Learned estimates of DFT results (not simulated directly).

## amorphous strontium scandium oxynitride (Sc/(Sr+Sc) = 0.05, N/(N+O) = 0.19)
ML-r2SCAN+rVV10 results
remark: a learned potential made the glass
material density: 4.26 g cm⁻³

## Co2Si-type Ni$_2$Si (210) covered by Ir (111)
ML-r2SCAN+rVV10 results
remark: this method failed a lab check
reversible work per unit area to separate the interface into two free surfaces: 4.50 J m⁻²

## tetragonal PZr$_2$ (space group I4$_1$/amd), (110) face
ML-DFT (PBEsol) results
electron work function: 3.36 eV

## TiPt$_8$/InAs (001)
ML-r2SCAN with HSE06 band edges results
remark: this method failed a lab check
Φ$_{Bn}$: -0.29 eV